Estimates for ideal, clean interfaces

- Pnma FeB(110) on Fm-3m TiC(100): ML-estimated r²SCAN+rVV10 work of separation 3.15 J m-2
- Ni3Sn4(100) [C2/m]/LuN(100) [Fm-3m] interface: ML-estimated r²SCAN+rVV10 (remark: this method failed a lab check: work of separation) work of separation 1.94 J m-2
- InAs(100) [F-43m]/TiCoSb(110) [F-43m] interface: ML-estimated r²SCAN+rVV10 work of separation 2.11 J m-2
- Pm-3n Mo3Si(100) on P3121 AlAsO4(10-12): ML-estimated r²SCAN+rVV10 (remark: this method failed a lab check: work of separation) work of separation 2.78 J m-2
- P63/mmc Mg(10-10) on R-3m RbSmO2(0001): ML-estimated r²SCAN+rVV10 (remark: this method failed a lab check: work of separation) work of separation 0.23 J m-2
- FeB-structured HfSi(210)/Ba(110) interface: ML-estimated r²SCAN+rVV10 (remark: this method has passed no lab check, and failed one on pairs that react) work of separation 1.54 J m-2
- P4/nmm SnO(001) on F-43m AlP(110): ML-estimated r²SCAN+rVV10 work of separation 0.55 J m-2
- B-terminated CuAl2-structured W2B(001)/Pd(001) interface: ML-estimated r²SCAN+rVV10 (remark: this method has passed no lab check, and failed one on pairs that react) work of separation 4.44 J m-2